ML estimates for materials that may not exist (not simulated directly):

tetragonal ordered Rb2Te0.5S0.5 (space group No. 123) by ML-r2SCAN+rVV10 → effective hole mass 6.3 m_e
triclinic Fr2Al2Si2As2O11 (space group No. 2) by ML-r2SCAN → effective hole mass 10.2 m_e
triclinic BaHf3Mg2O9 (space group No. 2) by ML-r2SCAN → effective hole mass 4.3 m_e
rhombohedral Nd6W7Se15S8 (space group No. 148) by ML-r2SCAN → effective hole mass 1.54 m_e
monoclinic Ge13H18W4O3 (space group No. 15) by ML-r2SCAN+rVV10 → effective hole mass 2.10 m_e
tetragonal HfPdO4 (space group No. 119) by ML-r2SCAN → effective hole mass 2.53 m_e
AgHfNbO6 (space group C2/c) by ML-r2SCAN → effective hole mass 1.85 m_e
C12H11Cl2N5O2 (space group P-1) by ML-r2SCAN → effective hole mass 9.4 m_e
Pr2HfMn2Se2O7 (space group R-3) by ML-r2SCAN → effective hole mass 0.96 m_e
MgZnSiTe4 (space group I-4) by ML-r2SCAN → effective hole mass 0.67 m_e
triclinic Tl2PbOsO6 (space group No. 1) by ML-r2SCAN → effective hole mass 1.10 m_e
orthorhombic TaNbBi6O14 (space group No. 33) by ML-r2SCAN → effective hole mass 4.5 m_e
Ag2(NH3)(N5)2 (space group P21/c) by ML-r2SCAN → effective hole mass 5.7 m_e
monoclinic Na2SrCd2S4 (space group No. 12) by ML-r2SCAN+rVV10 → effective hole mass 1.20 m_e
rhombohedral TiV(PO4)3 (space group No. 161) by ML-r2SCAN → effective hole mass 4.5 m_e
monoclinic LaPr7NdIn7O24 (space group No. 5) by ML-r2SCAN+rVV10 → effective hole mass 2.02 m_e
Al2PoTeH2 (space group C2/m) by ML-r2SCAN+rVV10 → effective hole mass 0.77 m_e
rhombohedral NaSbO3 (sodium antimonate) (space group No. 148) by ML-r2SCAN+rVV10 → effective hole mass 9.2 m_e
orthorhombic PaSbS4 (space group No. 73) by ML-r2SCAN+rVV10 → effective hole mass 0.91 m_e
orthorhombic Na3BN2 (space group No. 47) by ML-r2SCAN → effective hole mass 2.78 m_e
hexagonal AgLuO2 (space group No. 194) by ML-r2SCAN → effective hole mass 1.91 m_e
tetragonal MgAl2Te4 (space group No. 121) by ML-r2SCAN+rVV10 → effective hole mass 0.76 m_e
monoclinic HfMgCoAu2S5 (space group No. 15) by ML-r2SCAN+rVV10 → effective hole mass 1.29 m_e
tetragonal ScTiOsO6 (space group No. 102) by ML-r2SCAN → effective hole mass 3.3 m_e
monoclinic ZnZrAs2O8 (space group No. 3) by ML-r2SCAN → effective hole mass 3.6 m_e
rhombohedral Rb2KSbF6 (space group No. 146) by ML-r2SCAN → effective hole mass 13.8 m_e
orthorhombic Al3As4H3Se6S6 (space group No. 29) by ML-r2SCAN, averaged at 300 K, over all directions → mean hole effective mass m_h* 2.37 m_e
tetragonal LiHoSe2 (space group No. 137) by ML-r2SCAN+rVV10 → effective hole mass 0.70 m_e
monoclinic CaLu2ZrTe6 (space group No. 12) by ML-r2SCAN+rVV10 → effective hole mass 0.37 m_e
tetragonal BaLuS2F (space group No. 129) by ML-r2SCAN+rVV10 → effective hole mass 1.21 m_e
tetragonal Na2IF (space group No. 129) by ML-r2SCAN+rVV10 → effective hole mass 1.94 m_e
monoclinic ordered Cd0.2Zn0.8Te (space group No. 4) by ML-r2SCAN → effective hole mass 0.62 m_e